Rough figures, taken from calculations and perturbed at random

approximate HSE06 predicts that a Ti–O defect pair (Ti(Hf)–O(i)) in monoclinic HfO2 has a binding energy (> 0 is attractive) for (Ti(Hf)-O(i))²⁻ formed from Ti(Hf)⁰ + O(i)²⁻ of -0.14 eV.
approximate HSE06 predicts that an oxygen–zirconium divacancy (Vac(O)–Vac(Zr)) in baddeleyite (ZrO2) (remark: the host may rearrange around v_O–v_Zr(+2); a lower state of v_O–v_Zr(+2) may be missing; the host may rearrange around v_Zr(0); v_Zr can rearrange into a lower defect) has a binding energy (> 0 is attractive) for (Vac(O)-Vac(Zr))²⁺ formed from Vac(O)²⁺ + Vac(Zr)⁰ of 0.68 eV.